# Machine-learning estimates for known or invented materials (not first-principles results)

formula  symmetry  system  theory  activation energy for migration [eV]
Mg4Cd4TeSeO6  P-1  Se_i migration, path: the easiest  ML-r²SCAN+rVV10 on a learned potential's paths  0.5
Mg5Sb4O15  P1  O migration by the vacancy mechanism, charge: -2, path: the easiest  ML-HSE06 on a learned potential's paths  1.3
gallium phosphide (GaP)  F-43m  Ga vacancy (V_Ga) diffusion, ion charge: 3, path: the easiest  ML-r²SCAN+rVV10 on a learned potential's paths  2.0
RaLa2Ti2SeO7  C2  Ra vacancy (V_Ra) diffusion, ion charge: 2, path: the easiest  ML-r²SCAN on a learned potential's paths  2.9
Na5InO4  Pbca  Na migration by the interstitial mechanism, charge: 2, path: the easiest  ML-r²SCAN on a learned potential's paths  0.4
CsLiMo3O10  Pnma  Li vacancy (V_Li) diffusion, ion charge: 1, path: the easiest  ML-r²SCAN on a learned potential's paths  1.2
Ta2Te2O11  Pnma  O migration by the vacancy mechanism, charge: 2, path: the easiest  ML-r²SCAN on a learned potential's paths  1.2
Ti3Al8Ga8Cu3  C2/m  Al vacancy (V_Al) diffusion, path: the easiest  ML-r²SCAN on a learned potential's paths  0.8
Mg6Ta3Mo3O19  Ccce  Mg vacancy (V_Mg) diffusion, ion charge: 2, path: the easiest  ML-HSE06 on a learned potential's paths  1.5
AgAuTeS3  P21/c  Te vacancy (V_Te) diffusion, ion charge: 3, path: the easiest  ML-r²SCAN+rVV10 on a learned potential's paths  1.3
Ce3AlIn10Ga2S18  Pc  S_i migration, path: the easiest  ML-HSE06 on a learned potential's paths  1.1
Cu2HgAsS4  Pmn21  Cu_i migration, ion charge: 1, path: the easiest  ML-r²SCAN on a learned potential's paths  0.2